Values estimated by a neural network for real and hypothetical materials:

Crystal, Symmetry, Theory, Birefringence
GaB2O4, C2/c, ML-r2SCAN+U and HSE06, 0.08